# Machine-learning estimates for materials that may not exist

Cu(I) alloy at 650 K
functional: ML-DFT-r2SCAN
grain boundary segregation free energy: -1.28 eV

YGaO3 in R-3
functional: ML-r²SCAN+rVV10
average LTC at 300 K excluding isotope scattering, from r2SCAN Boltzmann transport calculations: 5.7 W/(m·K)

Ce4ThCN8 in P-3m1
functional: ML-DFT-r2SCAN
bulk modulus B0: 155 GPa

a-Zr0.56Ni0.14P0.3
functional: ML-DFT-r2SCAN
remark: a learned potential made the glass
formation energy relative to the pure elements: -0.91 eV atom⁻¹

film of HgIn (01-12) (R-3m) on magnesium chloride (0001) (P-3m1)
functional: ML-r²SCAN+rVV10 with HSE06 band edges
remark: this method failed a lab check
n-type SBH: 1.81 eV

SiGe (110) (F-43m) covered by neodymium (0001) (P63/mmc), fit 2
functional: ML-r²SCAN+rVV10
remark: this method failed a lab check
ideal work of separation (W_sep): 2.81 J/m^2

Sr12Nb2Te17I6Br2 in P321
functional: ML-r²SCAN+rVV10
CBM effective mass: 1.57 m0

intermetallic LaAg2 in I4/mmm, V_La^0 defect, La-rich
functional: ML-DFT-r2SCAN
formation energy: 2.47 eV

intermetallic Cs3MoSr6 in Fm-3m
functional: ML-DFT-HSE06
predicted E_gap: 0.00 eV

NiCo2MnNb2O9 in P21/c
functional: ML-DFT-r2SCAN
εs: 21.9

K2HfSe3 in P21/m
functional: ML-r²SCAN and r²SCAN+rVV10
high-frequency dielectric constant ε∞: 5.37

SnO2 in Pbcn, N on O's site
functional: ML-DD-RSH-CAM
remark: further charges may be stable
(+/0) donor level above the valence band: 2.21 eV

CaSn(PO4)2 in C2/c, P–Sn antisite pair, charge: 0
functional: ML-DFT-r2SCAN
energy required to interchange two atoms on nearby lattice sites: 2.97 eV

Ba16Sb9Au3 in P63/m
functional: ML-r²SCAN+rVV10
heat of formation: -1.18 eV atom⁻¹

amorphous Hf57Ga43 oxynitride with 56% N
functional: ML-r²SCAN+rVV10
remark: a learned potential made the glass
density: 8.31 g/cm³

Zn7P10 in Fdd2, N on P's site, in the growth that favours it most
functional: ML-r²SCAN with HSE06 band edges
remark: further charges may be stable
ΔHf (EF = E_VBM + Eg/2): 1.50 eV

Lu3InSiTe3S6(10-10) surface in P63mc
functional: ML-DFT-r2SCAN
valence band maximum below the vacuum level: 5.39 eV

NaTaO3/SrSn0.5Ti0.5O3 on LaAl0.75Sc0.25O3(001)
functional: an ML model of a dielectric-dependent hybrid + spin-orbit coupling
remark: this method failed a lab check
Ev(NaTaO3) - Ev(SrSn0.5Ti0.5O3): -0.02 eV

beryllium aluminate (101) with a rhodium (001) overlayer
functional: ML-r²SCAN+rVV10 with HSE06 band edges
n-type SBH: 4.92 eV

CuAu(101) on ZnAl2O4(001) (spinel structure)
functional: ML-r²SCAN+rVV10
remark: this method failed a lab check
separation work: 0.84 J/m^2

Pt3In on InGaP2(110)
functional: ML-DFT-r2SCAN
areal energy density of the interface: 0.01 J/m^2

Lu7Ga(AsO4)8 in I-42m, V_O^0 defect, O-rich
functional: ML-DFT-r2SCAN
formation energy: 2.29 eV

CaVO3F in P-62c
functional: ML-DFT-r2SCAN
remark: without LO-TO splitting
maximum zone-center phonon frequency (no LO-TO splitting): 954 cm-1

strontium zirconium oxide Sr2Zr3O8 in C2/m, Ho_Sr defect, Δμ at the growth limit of lowest defect ΔHf
functional: ML-r²SCAN with HSE06 band edges
remark: further charges may be stable
ΔHf (EF = E_VBM + Eg/2): -1.43 eV